tetragonal Sr9Ge4O in I4/m by ML-r2SCAN → strongest infrared line's intensity 1532 km/mol
triclinic Sr2Ca3Sn8Hg3O24 in P1 by ML-r2SCAN → strongest infrared line's intensity 2653 km/mol
monoclinic ZrSe2Ba in P2_1/m by ML-r2SCAN+rVV10 and r2SCAN → strongest infrared line's intensity 237 km/mol
orthorhombic LiSc3GeO8 in C222_1 by ML-r2SCAN and HSE06 → strongest infrared line's intensity 1459 km/mol
ZrMo2O8 in P-3m1 by ML-r2SCAN+rVV10 and r2SCAN → strongest infrared line's intensity 9312 km/mol
rhombohedral Ga12Al4AsP15 in R3m by ML-r2SCAN → strongest infrared line's intensity 2464 km/mol
monoclinic ScNbTeO6 in C2/m by ML-r2SCAN+U+rVV10 and HSE06 → strongest infrared line's intensity 2096 km/mol
rhombohedral Nb2Ru3Ge2 in R3m by ML-r2SCAN → strongest infrared line's intensity 2659 km/mol
monoclinic Ag2SrNi(PO4)2 in C2/c by ML-r2SCAN → strongest infrared line's intensity 1509 km/mol
tetragonal Rb2KHoF6 in I4/m by ML-r2SCAN → strongest infrared line's intensity 623 km/mol
triclinic U3PaTi3SiO16 in P-1 by ML-r2SCAN+U and HSE06 → strongest infrared line's intensity 3737 km/mol
tetragonal KIn5W2O14 in I4_1/amd by ML-r2SCAN and PBEsol+U → strongest infrared line's intensity 4315 km/mol
orthorhombic CsYZnTe3 in Cmcm by ML-r2SCAN+rVV10 and r2SCAN → strongest infrared line's intensity 323 km/mol
triclinic Cs2Mo2O7 in P-1 by ML-r2SCAN → strongest infrared line's intensity 1543 km/mol
triclinic Hf7TiO16 in P-1 by ML-r2SCAN → strongest infrared line's intensity 3679 km/mol
Ba2MgB6O12 in P-1 by ML-r2SCAN → strongest infrared line's intensity 4051 km/mol